Surrogate-model predictions for possibly hypothetical materials (not simulated directly).

Calculations on Sc2Ag2Al3 (space group Cmcm) with ML-r2SCAN yield a r.m.s. Fermi speed of 3.67 ×10⁵ m/s.

Calculations on cubic Hf3TlC (space group Pm-3m) with ML-r2SCAN yield an interband part of Im ε(ω) at a photon energy of 1.5 eV of 14.4.

Calculations on ErLa2O4I (space group R3) with ML-r2SCAN yield a stiffness matrix element C11 of 157 GPa.

With ML-r²SCAN+U+rVV10, we obtain for tetragonal Cs4CuSb2I12 (space group P-42m) a N(E_F) with SOC of 0.195 per eV per atom.

Calculations on elpasolite Rb2NaCrF6 with ML-r²SCAN+U yield a Weiss temperature θ_W of 4 K.

Calculations on Pb(111) on WSi2(110) (molybdenum disilicide structure) with ML-r²SCAN+rVV10 (remark: this method failed a lab check) yield an equilibrium contact angle of 0 °.

With ML-r2SCAN, we obtain for cubic Sc2AgIn (space group Fm-3m) an interband part of Im ε(ω) at a photon energy of 0.5 eV of 33.6.

With ML-r2SCAN, we obtain for Dy8Co35Ni5P24 (space group I4mm) a universal anisotropic index of 0.049.

Calculations on orthorhombic Y6Mg5Sb (space group Cmmm) with ML-r2SCAN yield an interband part of Im ε(ω) at a photon energy of 3 eV of 10.9.

With ML-r2SCAN, we obtain for monoclinic Ca6Ga2Ge5Pd9Pt22 (space group P2) an interband part of Im ε(ω) at a photon energy of 1.5 eV of 32.2.

With ML-r2SCAN, we obtain for a (110)-oriented surface of monoclinic Bi2Ge2O7 (space group C2/m) a filled surface-state level above E_v of 0.131 eV.

Calculations on monoclinic CsRb2InAs2 (space group C2/c) with ML-r²SCAN+rVV10 shifted to the HSE06 gap yield a photovoltaic efficiency limit of a 0.5 μm film from direct optical transitions of 24.3 %.